Estimates, from a fitted model

Typical ML-estimated atomic volume of monoclinic CuGd2KMn4O16 (C2/c): 12.35 Å³
pretty sure the ML-estimated band gap of BaCu2Ge0.1Sn0.9Se4 is 1.8 eV
The ML-estimated C_11 of Nd0.6Cr2.4Se (room temperature) is 158 GPa.
entry: Ga2H8Mg | ML-estimated enthalpy of formation | -0.03 eV/atom
We study HoTiNbO6, whose ML-estimated dielectric constant is 23.2.
One useful number: MoN4 has an ML-estimated thermal conductivity of 25.8 W/(m K).
Figure 3. Structure of Cd0.7Zn0.3Te, whose ML-estimated thermal conductivity λ is 3.84 W/(m K).
Input parameters for C2H5P3N4OI4: ML-estimated band gap = 3.09 eV
HfN0.0384C0.9216 (ML-estimated shear modulus: 212 GPa)
Similarly, the ML-estimated band gap of InO6P2Tl is 4.47 electronvolts.
Key facts about AsKN2
• ML-estimated forbidden gap: 3.8 eV
Bi3Br4NdS4? ML-estimated formation enthalpy is -0.97 eV/atom.
The ML-estimated Debye temperature of Cu3PSr has a value of 250 K.
Exercise 4. Use the fact that the ML-estimated E_g of RbSn0.96Ge0.04Br3 is 2.05 electronvolts.
In Li2O11Si4Zr the ML-estimated static dielectric constant is 9.5 at room temperature.
Key facts about As7Ba2Co12
• ML-estimated total thermal conductivity: 0.0433 W/(cm K)